Estimates, from a fitted model

compound | ML-estimated thermal conductivity k [W m⁻¹ K⁻¹]
O3NbS3.9Se0.1 = 2.30
Li0.71Ag0.29GaSe2 = 1.35
AgTlS2 = 1.06
I4/mcm RbPb2Cl5 = 0.468
R-3 Li(W3S4)2 = 3.07
Zn0.9Mg0.1SnAs2 = 3.86
NaTlTe = 0.52
CuCo0.38Sn1.62S4 = 1.09
Ca1.008Mg0.984Fe0.005Mn0.003Se0.2C1.8O6 = 4.48
YGa1.8Al0.2 = 16.7
K2Ge0.98Pb0.02F6 = 2.51
KSrF3 = 3.16
Li5InS4 = 3.75
MgTiS3 = 1.89
I-42m NiAs4Ge3 = 7.1
CsHf0.16W1.84O6 = 1.76
Ba4Pd2Se3F24 = 0.83
Na2MnO3 = 3.11
Yb4GeTe4 = 0.84
SbSe = 1.03
RbLaO4 = 1.54
InN0.9As0.1 = 26.8
PdSr2F8 = 1.37
ZrAgBiS4 = 0.75
AlGeTe3 = 1.05
KGaTe2 = 1.27
I4/mmm Eu3Sc2S4F4 = 2.21
SmPdH2NO7 = 1.52
Sr0.25Ca0.75RuO3 = 2.66
Li0.87Ag0.13GaSe2 = 2.23
Rb2Te5 = 0.73
Ta4TeO12 = 2.03